Task: estimate the ML-r2SCAN shifted to the HSE06 gap result for ZnZrWO6 (P-31c).
Answer: Abbe number 23.1

Q: What does ML-r2SCAN+rVV10 shifted to the HSE06 gap give for C$_{12}$H$_{11}$N$_3$OTe (P$\bar{1}$)?
A: The Abbe number is 9.1.

Q: What does ML-r2SCAN+U shifted to the HSE06 gap give for ErNi₂ScO₅ (Cmc2₁, orthorhombic)?
A: The Abbe number is 31.1.

Q: What does ML-r2SCAN+rVV10 shifted to the HSE06 gap give for BaNaPS$_4$ (P2$_1$/m)?
A: The Abbe number is 22.0.

Q: What does ML-r2SCAN+rVV10 shifted to the HSE06 gap give for C$_{13}$H$_{10}$BrN$_3$ (P2$_1$)?
A: The Abbe number is 15.8.

Q: What does ML-r2SCAN shifted to the HSE06 gap give for K$_2$BaBr$_2$O$_{12}$N$_2$ (Pnnm)?
A: The Abbe number is 39.9.

Q: What does ML-r2SCAN shifted to the HSE06 gap give for Sr2Mg7F18 (P-1)?
A: The Abbe number is 122.

Task: estimate the ML-r2SCAN shifted to the HSE06 gap + SOC result for Bi$_4$PbSrO$_8$ (Imm2).
Answer: Abbe number 11.0